Sc4CSe3 [Cmmm] by ML-r2SCAN meta-GGA → predicted band gap 0.0 eV
triclinic Cr3RuPt6Rh2 [P1] by ML-r2SCAN meta-GGA → resistivity at 300 K 41 μΩ cm
orthorhombic Sr3Cu3Zn [Imm2] by ML-r2SCAN meta-GGA → plasma frequency 3.8 eV
a-SiO2/a-HfO2 heterostructure with a ternary oxide interlayer of 75 cation% Ge and 25 cation% Sr by ML-r2SCAN meta-GGA (remark: a learned potential made the glass; this method failed a lab check; the HfO2 is largely crystalline) → threshold shift -0.41 V
tetragonal La9In4C [I4/m], (231) slab by ML-r2SCAN meta-GGA → work function 3.0 eV
Td-WTe2/ML ZrNCl by ML-r²SCAN+rVV10 → unrelaxed work of separation 0.2 J/m²
Sr5MgO6 [C2/m], O vacancy by ML-DD-RSH-CAM (remark: further charges may be stable) → transition level above valence band (+1/0) 4.9 eV
orthorhombic CaY2S4 [Pnma], Co-for-Ca substitution by ML-HSE06 hybrid DFT (remark: further charges may be stable) → transition level above valence band (+1/0) 0.2 eV
monoclinic Nd2GeS [C2/c] by ML-r2SCAN meta-GGA → bulk modulus 72 GPa
MgPdF6(01-12)/cubic ZnS(110) heterointerface by ML-r²SCAN+rVV10 with HSE06 band edges → valence offset (film less substrate) -3.3 eV
cubic K3AlF6 [Fm-3m] by ML-r2SCAN meta-GGA → hole mass 12 m_e
Y3Zr3Hg2As3O16 [Fd-3m] by ML-r2SCAN meta-GGA → electronic permittivity 5.7
trigonal Sc3N2F [P-3m1], (10-12) slab by an ML model of the study of adsorption in HSE06+D4 (starting from r²SCAN's structures) → adsorption energy of H by HSE06+D4 -0.8 eV
orthorhombic Pr2YCoNi2Sn6 [Cmcm] by ML-r2SCAN meta-GGA (remark: 4f levels left out) → predicted band gap 0.0 eV
Sr2CaIn2P4 [C2/m], (100) surface, from the bulk band edges by ML-HSE06 hybrid DFT → ionization potential 4.5 eV
CdTe/Al0.4375Ga0.5625As0.4375Sb0.5625 on InP(110) by ML-HSE06 with spin–orbit coupling (remark: this method failed a lab check) → hole barrier from the first layer into the second 0.0 eV